Surrogate-model predictions

| compound | theory | remark | work of separation [J m-2] |
|---|---|---|---|
| trigonal SrMg2Bi2(0001) covered by A15 Nb3Te(111) | estimated r2SCAN+rVV10 | this method failed a lab check: work of separation | 1.9 |
| Fm-3m LaTe(100) on P6/mmm MgB2(0001) | estimated r2SCAN+rVV10 | - | 2.7 |
| cubic NbC(100) covered by AuCu3-type TmIn3(100) | estimated r2SCAN+rVV10 | - | 2.2 |
| Fm-3m LaMg3(110) on Fm-3m YH2(110) | estimated r2SCAN+rVV10 | - | 1.7 |
| Fm-3m ThO2(110) on I4/mmm Dy2O2Te(103) | estimated r2SCAN+rVV10 | - | 1.2 |
| cubic NaBr(100) covered by rhombohedral PdCoO2(01-12) | estimated r2SCAN+rVV10 | this method failed a lab check: work of separation | 0.5 |
| trigonal GeO2(10-10) covered by hexagonal LiPd(10-11) | estimated r2SCAN+rVV10 | this method failed a lab check: work of separation | 3.4 |
| Cr(110) bonded to Pd-terminated PdCoO2(0001) | estimated r2SCAN+rVV10 | this method has passed no lab check, and failed one on pairs that react | 5.6 |
| P63/mmc Ti(0001) on P6/mmm HfB2(10-11) | estimated r2SCAN+rVV10 | - | 4.8 |
| C2 Ni5Ge3(100) on P3121 BiPO4(10-10) | estimated r2SCAN+rVV10 | this method failed a lab check: work of separation | 1.3 |
| R-3m Sb(0001) on Pmmn Cu3Sn(100) | estimated r2SCAN+rVV10 | - | 0.8 |
| C2/m Ga2O3(100) on P3121 BaZnO2(10-12) | estimated r2SCAN+rVV10 | - | 1 |
| Pm-3n Mo3Ga(111) on Fm-3m Rh(111) | estimated r2SCAN+rVV10 | - | 5.2 |
| P-6m2 TaN(10-10) on I4/mmm Hf3Te2(001) | estimated r2SCAN+rVV10 | - | 0.5 |
| Cu3Au(111) on YF3(010) (β-YF3 structure) | estimated r2SCAN+rVV10 | this method failed a lab check: a work of adhesion's change between two substrates | 0.4 |
| Fm-3m YB12(111) on R-3m MgB9N(0001) | estimated r2SCAN+rVV10 | this method failed a lab check: work of separation | 5.7 |